In place of calculations or measurements, all entries below give a machine-learned model's estimate of what the named method would yield. Some random noise has been added.

Surrogate r2SCAN puts the work of separation (relaxed, with the impurity staying on whichever surface gives the lower energy) for AlF3(01-12) (rhombohedral trifluoride structure) covered first with 1/4 ML of F and then with Al(111) (remark: not checked against measurements) at 1.0 J/m².
For a system consisting of the S_Ge substitutional defect at the interface between YPt3 and Ge(110) (remark: an idealized interface), the surrogate r2SCAN interface segregation energy (lowest-energy interface site minus semiconductor bulk site) is about -2.73 eV.
As for interstitial N at the junction of YPb2 and Si(001) (remark: an idealized interface), the segregation energy (negative when the best interface site is more stable than a site inside the semiconductor) with surrogate r2SCAN comes out at about -2.94 eV.
According to surrogate HSE06, the pair binding strength (energy by which the neutral pair lies below its separate neutral constituents) for a single Pt interstitial trapped at the V_Cd defect in zinc-blende CdTe equals 2.33 eV.
What does surrogate HSE06 give for the neutral-pair binding energy of substitutional P on the Si site in the first coordination shell of S substituting for Si in SiGe, ordered as zinc blende (the real alloy is random)? 0.7 eV.
In the case of Pd(001) on Pd-ended PdCoO2(0001) (delafossite structure) with Si impurities at 1.1e15 cm⁻² trapped beneath the film (remark: not checked against measurements), the relaxed separation energy per unit area from surrogate r2SCAN is 4.9 J/m².
The entry for the 1NN complex of the Ti_i defect with the Fe_i defect in β-Si3N4 records the surrogate HSE06 binding energy (cost of moving the two defects far apart, all species neutral) as 1.89 eV.
The binding energy that surrogate HSE06 assigns to the first-neighbour pair formed by a single Cl atom replacing O and Na on the Cu sublattice in Cu2O (Pn-3m) (remark: all defects neutral) is 0.8 eV.
The defect-pair binding energy (all species neutral, positive for attraction) obtained with surrogate HSE06 for the Fe-on-Ge substitution next to one C atom in place of a host Ge atom in germanium is about 0.7 eV.
The surrogate r2SCAN number for the work of separation after relaxation of NiAl(110)/YF3(010) (β-YF3 structure) with S impurities at 3.6e14 cm⁻² between film and substrate (remark: not checked against measurements) is 0.10 J/m2.
